Estimates for ideal, clean interfaces

ML-r2SCAN+rVV10 predicts that P63/mmc Mo2GaC(0001) on C2/c SrAl4O7(100) (remark: this method failed a lab check: work of separation) has a W_sep of 1.78 J/m².
ML-r2SCAN+rVV10 predicts that cubic LaPt₂(110) grown on tetragonal CdZnTe₂(100) [zincblende (110)] (remark: this method failed a lab check: work of separation) has a W_sep of 1.22 J/m².
ML-r2SCAN+rVV10 gives P63/mmc GaS(0001) on I41/amd TbPO4(100) a W_sep of 0.35 J/m².
ML-r2SCAN+rVV10 gives orthorhombic Zn₂PN₃(100) grown on cubic C(111) a W_sep of 1.89 J/m².
ML-r2SCAN+rVV10 predicts that the interface between Ir(001) and Ni₂Si(100) (remark: this method has passed no lab check, and failed one on pairs that react) has a W_sep of 4.65 J/m².
ML-r2SCAN+rVV10 gives tetragonal Ta₂B(211) grown on cubic SrMg(100) a W_sep of 2.46 J/m².
ML-r2SCAN+rVV10 predicts that the interface between Sr(111) and K-terminated KMgF₃(001) (remark: this method failed a lab check: a work of adhesion's change between two substrates) has a W_sep of 0.27 J/m².
ML-r2SCAN+rVV10 gives tetragonal CoPt(101) grown on rhombohedral RbLaS₂(10-14) (remark: this method failed a lab check: work of separation) a W_sep of 1.15 J/m².
ML-r2SCAN+rVV10 gives monoclinic Co₂Al₉(001) grown on hexagonal Ru(10-10) a W_sep of 4.76 J/m².
ML-r2SCAN+rVV10 predicts that hexagonal BN(0001) grown on trigonal AlPO₄(0001) has a W_sep of 0.38 J/m².
ML-r2SCAN+rVV10 gives cubic Na(100) grown on tetragonal IrO₂(110) a W_sep of 2.3 J/m².
ML-r2SCAN+rVV10 gives Fm-3m Cu(111) on Fm-3m Ag(110) a W_sep of 2.4 J/m².